These calculated values have been blurred a little, so none is exact

HfO2 [Pca21], Sc on Hf's site next to Y on Hf's site | approximate HSE06 (remark: the host may rearrange around Sc_Hf–Y_Hf(0)) | 0/-2 thermodynamic level (from VBM) 1.62 eV